Surrogate-model predictions

WC-type ZrTe (10$\bar{1}$1)/monoclinic MgMoO$_4$ (010) by ML-estimated r2SCAN+rVV10 (remark: this method failed a lab check: work of separation) => W$_{sep}$ 0.97 J/m^2
cubic Fe (100)/B2 TbMg (110) by ML-estimated r2SCAN+rVV10 => W$_{sep}$ 2.57 J/m^2
P-3m1 La2O2Se(0001) on I41/amd ScVO4(101) by ML-estimated r2SCAN+rVV10 => W$_{sep}$ 1.16 J/m^2
fcc Au (111)/monoclinic MnPS$_3$ (001) by ML-estimated r2SCAN+rVV10 (remark: this method failed a lab check: work of separation) => W$_{sep}$ 0.47 J/m^2
F-43m LiZnN(110) on Cmc21 Si2N2O(110) by ML-estimated r2SCAN+rVV10 => W$_{sep}$ 2.46 J/m^2
SiO$_2$ (100) (I$\bar{4}$2d)/cubic CdSe (110) by ML-estimated r2SCAN+rVV10 => W$_{sep}$ 1.11 J/m^2
P-3m1 MgBe2N2(0001) on 4H SiC(10-10) by ML-estimated r2SCAN+rVV10 => W$_{sep}$ 2.79 J/m^2
F-43m AlSb(100) on F-43m HfPdSn(100) by ML-estimated r2SCAN+rVV10 => W$_{sep}$ 2.55 J/m^2
P4/mmm CoPt(101) on P-31m Ta2N(11-2-1) by ML-estimated r2SCAN+rVV10 => W$_{sep}$ 4.25 J/m^2
orthorhombic Hf$_3$AlN (021)/tetragonal TiSb$_2$ (101) by ML-estimated r2SCAN+rVV10 => W$_{sep}$ 2.76 J/m^2
hexagonal PdTe (10$\bar{1}$0)/tetragonal BiOBr (001) by ML-estimated r2SCAN+rVV10 (remark: this method failed a lab check: work of separation) => W$_{sep}$ 0.18 J/m^2
orthorhombic Co$_2$Si (100)/TiSi$_2$ (021) (Cmcm) by ML-estimated r2SCAN+rVV10 => W$_{sep}$ 4.87 J/m^2